Estimates, from a fitted model

For each compound: ML-estimated electron effective mass [m₀]; ML-estimated band gap [electron volts]; ML-estimated volume per atom [Å³]; ML-estimated bulk modulus [GPa]; ML-estimated thermal conductivity [W/(m K)]
Tl₀.₀₉Cu₁.₇₁S | 0.50 1.5 15.9 74 0.75
Zn0.3Cd2.7As2 | 0.0415 0.28 25 57 1.47
EuS₀.₀₄Se₀.₉₆ | 0.322 2.1 30 52 2.74
CdN₂ | 0.63 2.2 15.1 67 6.4
CdSiSb₂ | 0.053 1.0 29 56 4.68
Ag₄(SO₄)Se | 0.417 1.9 15.9 44 0.53
ZnInBiO₄ | 0.54 2.6 13.8 110 2.83
SbBr | 0.273 1.1 33 17 1.03
YAgO2 | 0.64 3.7 16.4 120 6.7
CsMgAs | 0.272 1.3 31 23 2.30
Al₂Fe₂.₉Co₀.₁Si₃ | 2.61 0.23 12.5 160 6.6
Cd2Si | 0.155 0.51 22 63 7.4
SrTb₂Te₄ | 0.442 1.4 34 42 1.13
ZrZn₄P₄ | 0.476 0.9 18.8 79 3.56
PbSb0.98Sc0.02O2I | 0.350 2.5 22 38 0.75
Ca₃As₂ (calcium arsenide) | 0.58 1.6 28 45 2.84
K2ZrTe3 | 0.71 1.2 36 18 0.86
SnIr₃Se₆S | 0.363 0.8 20 90 2.66
Cd₃Bi₂O₆ | 0.90 2.6 15.6 71 1.85
Rb₂ZnS₂ | 0.353 4.0 29 25 1.21
CoSb₂.₉₉Te₀.₀₁ | 0.52 0.26 23 100 9.3
CuGa₅S₈ | 0.271 2.6 20 58 3.45
InGaZn₀.₉Ir₀.₁O₄ | 0.244 3.2 11.7 180 9.9
SnPb₂S₄ (No. 14) | 0.441 1.4 25 28 0.76